Surrogate-model predictions

rhombohedral PdCoO2 (01-15)/cubic ScPt3 (100)
functional: surrogate r²SCAN+rVV10
ideal work of separation (W_sep): 3.14 J/m^2

hexagonal TaB2 (0001)/cubic ZnGa2O4 (111)
functional: surrogate r²SCAN+rVV10
remark: this method failed a lab check: work of separation
ideal work of separation (W_sep): 3.73 J/m^2

Fm-3m Pt(110) on Pmc21 AlInN2(010) [wurtzite (10-10)]
functional: surrogate r²SCAN+rVV10
remark: this method failed a lab check: work of separation
ideal work of separation (W_sep): 2.78 J/m^2

orthorhombic BaSi2O5 (100)/rhombohedral Bi4Te3 (10-14)
functional: surrogate r²SCAN+rVV10
ideal work of separation (W_sep): 0.34 J/m^2

Li (110)/TiO2 (101) (anatase type) interface
functional: surrogate r²SCAN+rVV10
remark: this method failed a lab check: a work of adhesion's change between two substrates
separation work: 2.12 J/m^2

tetragonal Pt3Ge (101)/B2 HoRh (110)
functional: surrogate r²SCAN+rVV10
ideal work of separation (W_sep): 3.44 J/m^2

rhombohedral RbSmS2 (10-11)/tetragonal ZnGeP2 (110)
functional: surrogate r²SCAN+rVV10
ideal work of separation (W_sep): 0.44 J/m^2

Cmcm ZrSi(001) on Pm-3m YMg(110)
functional: surrogate r²SCAN+rVV10
ideal work of separation (W_sep): 2.1 J/m^2

hexagonal NiSb (10-10)/rhombohedral CuInO2 (01-12)
functional: surrogate r²SCAN+rVV10
remark: this method failed a lab check: work of separation
ideal work of separation (W_sep): 0.64 J/m^2

cubic ScAl3 (110)/face-centered cubic Ni (111)
functional: surrogate r²SCAN+rVV10
ideal work of separation (W_sep): 3.56 J/m^2

Fm-3m Ag(111) on Pnma Ca3AsN(110)
functional: surrogate r²SCAN+rVV10
remark: this method failed a lab check: work of separation
ideal work of separation (W_sep): 0.98 J/m^2

L21 Co2FeAl (100)/cubic YMg (110)
functional: surrogate r²SCAN+rVV10
ideal work of separation (W_sep): 3.39 J/m^2

cubic ScSe (100)/orthorhombic Ca2Ge (001)
functional: surrogate r²SCAN+rVV10
remark: this method failed a lab check: work of separation
ideal work of separation (W_sep): 0.8 J/m^2

orthorhombic Sb2S3 (101)/cubic SiGe (110)
functional: surrogate r²SCAN+rVV10
ideal work of separation (W_sep): 1.08 J/m^2

Td-TaIrTe4 (001)/cubic Li2S (110)
functional: surrogate r²SCAN+rVV10
remark: this method failed a lab check: work of separation
ideal work of separation (W_sep): 0.3 J/m^2

NaTl-type LiGa (100)/cubic ZnFe2O4 (100)
functional: surrogate r²SCAN+rVV10
remark: this method failed a lab check: work of separation
ideal work of separation (W_sep): 2.48 J/m^2